README: all listed values are machine-learned estimates of what the stated method would give and should not be cited as calculations or measurements. Some random noise has been added.

The interfacial work of separation (both surfaces relaxed, impurity retained by the one that binds it more strongly) for bixbyite-type In2O3(110) covered first with O impurities at 2.8e14 cm⁻² and then with Sc(0001) (remark: not checked against measurements), according to ML-predicted r2SCAN, is 5.41 J/m².
The ML-predicted r2SCAN+rVV10 number for the work of adhesion (energy per area to part the interface into relaxed surfaces, leaving the impurity where the energy is lower) of the RuAl(110)/Re-ended rhenium diboride-type ReB2(0001) junction incorporating 9.8 atoms of O per square nanometre (remark: this method has passed no lab check, and failed one on pairs that react) is about 1.59 J/m2.
For NiAl(110) in contact with MgF2(110) (rutile structure) across an interface containing Ti at 1/4 monolayer coverage (remark: this method failed a lab check: a work of adhesion's change between two substrates), ML-predicted r2SCAN+rVV10 gives the separation energy per unit area (after relaxation, impurity kept on the side that minimizes the energy) as 1.1 J/m2.
This section concerns the Au(001)/CuAl2-type Ni2B(112) interface with an amount of Al equivalent to 1 ML (remark: not checked against measurements), whose interfacial work of separation (both surfaces relaxed, impurity retained by the one that binds it more strongly) in ML-predicted r2SCAN is about 2.8 J/m².
Method: ML-predicted r2SCAN; property: work of separation (relaxed, with the impurity staying on whichever surface gives the lower energy); structure: the Cu(111)/LaGaO3(100) (orthorhombic perovskite structure) junction incorporating 3.1 S atoms per square nanometre (remark: not checked against measurements); value: about 0.9 J/m².
For Pd(001)/rock salt-type MgO(110) with H at an areal density of 9.4 nm^-2 between film and substrate (remark: not checked against measurements), the ML-predicted r2SCAN relaxed work of separation (cost per unit area of detaching the film, with the impurity on the more favourable face) is 1.5 J/m2.
Next is Ag(001)/BeAl2O4(100) (olivine structure) with Mg impurities at 4.1e14 cm⁻² between film and substrate (remark: this method failed a lab check: a work of adhesion's change between two substrates), where ML-predicted r2SCAN+rVV10 puts the film-substrate work of separation (including relaxation, with the impurity remaining on the surface where it is more stable) at 2.5 J/m².
The value we adopt for the ML-predicted r2SCAN separation energy per unit area (after relaxation, impurity kept on the side that minimizes the energy) of Pt(001) deposited over 8.7e14 F atoms per square centimetre on MgO(110) (rock salt structure) (remark: not checked against measurements) is 1.3 J/m2.
At the ML-predicted r2SCAN level, the relaxed interfacial work of separation for Rh(111)/rock salt-type VN(001) with 10.9 S atoms per square nanometre between film and substrate (remark: not checked against measurements) is 0.4 J/m2.
The entry for the interface between Re(0001) and MoO2(010) (tugarinovite structure) containing 7.4 atoms/nm² of O (remark: not checked against measurements) records the ML-predicted r2SCAN interfacial work of separation (both surfaces relaxed, impurity retained by the one that binds it more strongly) as 0.9 J/m2.
Here the relaxed separation work (lower of the values for leaving the impurity on the film or on the substrate) for Ru-ended caesium chloride-type RuSi(111) coated with Na(110), with B at 1/3 monolayer coverage at the boundary (remark: this method has passed no lab check, and failed one on pairs that react) is given by ML-predicted r2SCAN+rVV10 as about 1.83 J/m².
The ML-predicted r2SCAN+rVV10 result for the film-substrate work of separation (including relaxation, with the impurity remaining on the surface where it is more stable) of the W(110)-on-SiO2(101) (α-cristobalite structure) interface carrying 9.8e14 atoms/cm² of S (remark: this method failed a lab check: a work of adhesion's change between two substrates) is 0.56 J/m².
ML-predicted r2SCAN+rVV10 film-substrate work of separation (including relaxation, with the impurity remaining on the surface where it is more stable) for B-ended ZrB2(0001) (aluminium diboride structure) covered first with 11.5 atoms of S per square nanometre and then with RuAl(110) (remark: this method has passed no lab check, and failed one on pairs that react): about 0.86 J/m2.
The short answer is that the ML-predicted r2SCAN relaxed separation energy per unit area for Pt(001) on Si3N4(0001) (β-silicon nitride structure) with an amount of O equivalent to 1/3 ML trapped beneath the film (remark: not checked against measurements) is 1.4 J/m².
